Machine-learning estimates, not calculations

- Si-I, Cu–Mn complex (Cu_i–Mn_i): ML-hybrid DFT (HSE06) (remark: shallow levels aren't counted) (0/+) CTL above the VBM 0.7 eV
- θ-Al2O3 (space group No. 12), S–Li complex (S_O–Li_i): ML-hybrid DFT (HSE06) (remark: shallow levels aren't counted) (2+/3+) CTL above the VBM 0.74 eV
- alpha-quartz SiO2, Cu–F complex (Cu_i–F_i): ML-hybrid DFT (HSE06) pairing energy for neutral pair from neutral constituents (> 0 is attractive) 5.87 eV
- wurtzite GaN, Y–Cl complex (Y_Ga–Cl_i): ML-estimated hybrid DFT (HSE06) pairing energy for (Y_Ga-Cl_i)⁰ formed from Y_Ga⁰ + Cl_i⁰ (> 0 is attractive) 0.47 eV